Estimated by a model fitted to DFT

With surrogate r²SCAN+rVV10, we obtain for cubic LaSn3(110)/chalcopyrite AgGaTe2(101) (remark: this method failed a lab check: work of separation) an interfacial work of separation of 1 J/m².
With surrogate r²SCAN+rVV10, we obtain for Cmcm Nb2B3(010) on P4/nmm ZrSiSe(001) an interfacial work of separation of 2 J/m².
Calculations on orthorhombic IrSi(011)/hexagonal Re(0001) with surrogate r²SCAN+rVV10 yield an interfacial work of separation of 4 J/m².
With surrogate r²SCAN+rVV10, we obtain for orthorhombic Cs2Se3(010)/cubic Cu3NbSe4(100) an interfacial work of separation of 0.7 J/m².
Calculations on CrB-type NiB(010)/monoclinic As2Te3(001) with surrogate r²SCAN+rVV10 (remark: this method failed a lab check: work of separation) yield an interfacial work of separation of 0.8 J/m².
With surrogate r²SCAN+rVV10, we obtain for the SrMoO3(110)–Cr(110) interface (remark: this method has passed no lab check, and failed one on pairs that react) an interfacial work of separation of 2.8 J/m².
With surrogate r²SCAN+rVV10, we obtain for trigonal HfTe2(0001)/α-SrBr2(100) (remark: this method failed a lab check: work of separation) an interfacial work of separation of 0.3 J/m².
Calculations on I-4 ZnGa2Se4(100) on Fd-3m La2Sn2O7(100) with surrogate r²SCAN+rVV10 yield an interfacial work of separation of 0.9 J/m².